{"formula": "RbSr4(BO3)3", "sg": "Ama2", "xc": "ML-DFT-HSE06", "refractive index anisotropy (Δn)": 0.023}
{"formula": "W3Se4O2", "sg": "P-6m2", "xc": "ML-r²SCAN and r²SCAN+rVV10", "refractive index anisotropy (Δn)": 1.436}
{"formula": "Ta2VSe(BSe3)2", "sg": "R32", "xc": "ML-r²SCAN+U and HSE06", "refractive index anisotropy (Δn)": 0.936}
{"formula": "Ra2YMoO6", "sg": "P21/c", "xc": "ML-r²SCAN and HSE06", "refractive index anisotropy (Δn)": 0.037}
{"formula": "Cs2TeO2", "sg": "Cmc21", "xc": "ML-DFT-HSE06", "refractive index anisotropy (Δn)": 0.197}
{"formula": "Tl5TiF9", "sg": "Pmc21", "xc": "ML-DFT-HSE06", "refractive index anisotropy (Δn)": 0.034}
{"formula": "LuBiTe3", "sg": "R3m", "xc": "ML-r²SCAN and r²SCAN+rVV10", "refractive index anisotropy (Δn)": 0.566}
{"formula": "KMgAl2F9", "sg": "R3", "xc": "ML-DFT-r2SCAN", "refractive index anisotropy (Δn)": 0.000}